Surrogate-model predictions

| Formula | Symmetry | System | Functional | Result |
|---|---|---|---|---|
| h-BN | P63/mmc | interstitial Fe next to one Li atom in an interstitial position | ML-estimated HSE06 | binding energy (positive if they attract) (Fe_i(0) + Li_i(0) → Fe_i–Li_i(0)) 1.63 eV |
| wurtzite GaN | - | As_N substitutional defect with La at a site normally held by Ga as its nearest neighbour | estimated HSE06 | binding energy (positive if they attract) (As_N(0) + La_Ga(0) → As_N–La_Ga(0)) -0.29 eV |
| HfO2 | Pca21 | bromine atom occupying an oxygen site paired with a La_Hf substitution | ML-predicted HSE06 | binding energy with pair and constituents neutral 5.17 eV |
| cuprite Cu2O | - | Sn on Cu's site next to Y on Cu's site | surrogate HSE06 | fixed-charge binding energy for Sn_Cu(0) + Y_Cu(0) → Sn_Cu–Y_Cu(0) 0.59 eV |
| β-Ga2O3 | - | nearest-neighbor pair of a C_i interstitial and a F atom occupying an O site | estimated HSE06 | binding energy (attraction positive) for F_O(+1) + C_i(+2) → F_O–C_i(+3) -0.73 eV |
| diamond cubic Si | Fd-3m | Sb on Si's site next to interstitial Na | estimated HSE06 | E_B (neutral) -0.05 eV |
| α-quartz SiO2 | - | Ca on Si's site next to Mg on Si's site | ML-estimated HSE06 | binding energy at E_F = mid-gap -0.21 eV |
| HfZrO4 | Pc | interstitial Cr next to interstitial Cu, an ordered alloy | ML-predicted HSE06 | defect-pair binding energy for Cr_i(+2) + Cu_i(+2) → Cr_i–Cu_i(+4) -0.27 eV |
| monoclinic ZrO2 | - | V_Zr defect and Al substituting for Zr on neighbouring sites | ML-predicted HSE06 | energy gain upon Al_Zr(-1) + v_Zr(-4) → Al_Zr–v_Zr(-5) 0.08 eV |
| wurtzite ZnO | - | nearest-neighbor pair of a chlorine atom at an interstitial site and fluorine replacing an oxygen atom | ML-HSE06 | binding energy at E_F = the valence band's top -0.47 eV |
| C | Fd-3m | Sn_C-Be_i pair | surrogate HSE06 | binding energy of the pair in charge state +1 0.14 eV |
| α-quartz GeO2 | - | complex of the Li interstitial and Ca occupying one Ge site at nearest-neighbour separation | surrogate HSE06 | binding energy (positive if they attract) (Fermi level at the conduction band's bottom) 1.24 eV |